According to ML-r²SCAN+rVV10, bilayer AgAlP₂S₆ (remark: this method failed a lab check) has a W_sep of 0.250 J m-2.
According to ML-r²SCAN+rVV10, BL CuI₂ (SG #166) (remark: this method failed a lab check) has a W_sep of 0.241 J m-2.